Surrogate-model predictions

Q: What does ML-HSE give for the V$_\text{N}$-V$_\text{N}$ complex in wurtzite gallium nitride?
A: The E$_{bind}$ for V$_\text{N}^{1+}$ + V$_\text{N}^{3+}$ -> (V$_\text{N}$-V$_\text{N}$)$^{4+}$ (energy released on pairing) is -0.88 eV.

Q: What does surrogate HSE give for the Sr$_\text{Ga}$-Cu$_\text{i}$ complex in beta-gallium oxide (C2/m)?
A: The E$_{bind}$ for Sr$_\text{Ga}^{1-}$ + Cu$_\text{i}^{2+}$ -> (Sr$_\text{Ga}$-Cu$_\text{i}$)$^{1+}$ (energy released on pairing) is 0.98 eV.

Task: estimate the ML-predicted HSE result for an arsenic vacancy complexed with vanadium in an interstitial position in zincblende gallium arsenide.
Answer: E$_{bind}$ for V$_\text{As}^{1+}$ + vanadium$_\text{i}^{1+}$ -> (V$_\text{As}$-vanadium$_\text{i}$)$^{2+}$ (energy released on pairing) 1.01 eV

Task: estimate the ML-HSE result for Li on Hf's site next to a vacancy of Hf in monoclinic HfO2 (P21/c).
Answer: E$_{bind}$ for Fermi level at the conduction band minimum (energy released on pairing) -1.6 eV

Q: What does ML-HSE give for interstitial Cl next to interstitial H in anatase TiO2 (I41/amd)?
A: The E$_{bind}$ for Fermi level at the conduction band minimum (energy released on pairing) is 0.37 eV.

Q: What does ML-estimated HSE give for the Mg$_\text{Si}$-P$_\text{O}$ complex in Si$_{2}$N$_{2}$O (disilicon dinitride oxide) (Cmc2$_{1}$)?
A: The E$_{bind}$ for Mg$_\text{Si}^{2-}$ + P$_\text{O}^{1-}$ -> (Mg$_\text{Si}$-P$_\text{O}$)$^{3-}$ (energy released on pairing) is -1.57 eV.

Task: estimate the ML-HSE result for the B$_\text{Si}$-C$_\text{i}$ complex in alpha-quartz silica.
Answer: E$_{bind}$ for B$_\text{Si}^{1-}$ + C$_\text{i}^{2+}$ -> (B$_\text{Si}$-C$_\text{i}$)$^{1+}$ (energy released on pairing) 4.92 eV

Task: estimate the estimated HSE result for the Al$_\text{Zn}$-Se$_\text{O}$ complex in wurtzite zinc oxide (P6$_{3}$mc).
Answer: E$_{bind}$ for Al$_\text{Zn}^{1+}$ + Se$_\text{O}^{0}$ -> (Al$_\text{Zn}$-Se$_\text{O}$)$^{1+}$ (energy released on pairing) -0.19 eV

Q: What does estimated HSE give for the P$_\text{Ge}$-Cr$_\text{i}$ complex in diamond-cubic germanium (Fd$\bar{3}$m)?
A: The E$_{bind}$ for P$_\text{Ge}^{1+}$ + Cr$_\text{i}^{1+}$ -> (P$_\text{Ge}$-Cr$_\text{i}$)$^{2+}$ (energy released on pairing) is -0.19 eV.

Q: What does ML-predicted HSE give for the La$_\text{Zr}$-Be$_\text{i}$ complex in HfZrO$_{4}$ (HZO) (Pc) (an ordered alloy)?
A: The E$_{bind}$ for La$_\text{Zr}^{1-}$ + Be$_\text{i}^{2+}$ -> (La$_\text{Zr}$-Be$_\text{i}$)$^{1+}$ (energy released on pairing) is 0.5 eV.

Q: What does ML-estimated HSE give for Si on Zn's site next to a vacancy of Se in zinc-blende ZnSe (F-43m)?
A: The E$_{bind}$ for Fermi level at the valence band maximum (energy released on pairing) is -1.58 eV.

Task: estimate the ML-HSE result for the C$_\text{S}$-Na$_\text{i}$ complex in tungstenite (tungsten disulfide) (P6$_{3}$/mmc).
Answer: E$_{bind}$ for neutral defects (energy released on pairing) 1.77 eV